Surrogate-model predictions

ML-estimated r2SCAN+rVV10 predicts that TiRe(110) on a CuInSe2(101) substrate (remark: this method failed a lab check: work of separation) has a work of separation W_sep of 2.81 J/m^2. ML-estimated r2SCAN+rVV10 gives LaMg(100) on an IrGe(001) substrate a work of separation W_sep of 3.14 J/m^2. ML-estimated r2SCAN+rVV10 predicts that TaAs2(10-1) on a KErTe2(10-11) substrate (remark: this method failed a lab check: work of separation) has a work of separation W_sep of 0.43 J/m^2. ML-estimated r2SCAN+rVV10 predicts that Zr(0001) on LaGaO3(120) (remark: this method failed a lab check: a work of adhesion's change between two substrates) has a work of separation W_sep of 2.94 J/m^2. ML-estimated r2SCAN+rVV10 gives Pd3Te2(010) on a cubic LaAlO3(110) substrate (remark: this method failed a lab check: work of separation) a work of separation W_sep of 0.82 J/m^2. ML-estimated r2SCAN+rVV10 predicts that Ni2B(110) on a PdCoO2(01-15) substrate has a work of separation W_sep of 3.53 J/m^2. ML-estimated r2SCAN+rVV10 gives Pm-3m ScPd3(100) on Pm-3m NiAl(110) a work of separation W_sep of 3.57 J/m^2. ML-estimated r2SCAN+rVV10 predicts that Cu3Al(100) on a NaInSe2(01-12) substrate (remark: this method failed a lab check: work of separation) has a work of separation W_sep of 0.84 J/m^2. ML-estimated r2SCAN+rVV10 predicts that I-42d CuAlSe2(110) on P4mm BaTiO3(110) has a work of separation W_sep of 1.41 J/m^2. ML-estimated r2SCAN+rVV10 predicts that Ba2BiSbO6(01-12) on a RuAs2(101) substrate has a work of separation W_sep of 0.94 J/m^2. ML-estimated r2SCAN+rVV10 gives AlTaO4(010) on a PbTe(100) substrate a work of separation W_sep of 0.74 J/m^2. ML-estimated r2SCAN+rVV10 gives Rh(111) on a Li3Sb(100) substrate (remark: this method failed a lab check: work of separation) a work of separation W_sep of 2.32 J/m^2. ML-estimated r2SCAN+rVV10 gives Fm-3m Au(100) on I4/mmm ZrH2(101) a work of separation W_sep of 2.58 J/m^2. ML-estimated r2SCAN+rVV10 gives Cd(0001) on CoSi2(111) (remark: this method has passed no lab check, and failed one on pairs that react) a work of separation W_sep of 1.77 J/m^2. ML-estimated r2SCAN+rVV10 predicts that R3m GeTe(11-20) on Fm-3m PbSe(100) has a work of separation W_sep of 0.44 J/m^2. ML-estimated r2SCAN+rVV10 gives In(101) on Nb2C(01−11) (anti-CdI2 structure) (remark: this method has passed no lab check, and failed one on pairs that react) a work of separation W_sep of 2.36 J/m^2. ML-estimated r2SCAN+rVV10 gives P4/mmm TaRu(110) on P4/mmm TiAl(110) a work of separation W_sep of 3.99 J/m^2. ML-estimated r2SCAN+rVV10 predicts that W2C(111) on a Ti9Se2(010) substrate has a work of separation W_sep of 3.87 J/m^2. ML-estimated r2SCAN+rVV10 predicts that Pm-3m AuZn(100) on Fm-3m HfN(100) has a work of separation W_sep of 2.48 J/m^2. ML-estimated r2SCAN+rVV10 gives NdMg2(111) on an AlSb(110) substrate (remark: this method failed a lab check: work of separation) a work of separation W_sep of 1.69 J/m^2. ML-estimated r2SCAN+rVV10 predicts that LaPd3(100) on an YCuO2(11-22) substrate (remark: this method failed a lab check: work of separation) has a work of separation W_sep of 1.66 J/m^2. ML-estimated r2SCAN+rVV10 gives NbBO4(100) on a K3Bi(10-10) substrate a work of separation W_sep of 0.69 J/m^2. ML-estimated r2SCAN+rVV10 gives Pm-3m Pd3Sn(110) on Fm-3m Ni(110) a work of separation W_sep of 3.41 J/m^2. ML-estimated r2SCAN+rVV10 gives I41/a SrZnF4(001) on Pm-3m LaAlO3(110) a work of separation W_sep of 1.64 J/m^2.